EuHf16O44 / ML-estimated Debye temperature Θ_D / 390 K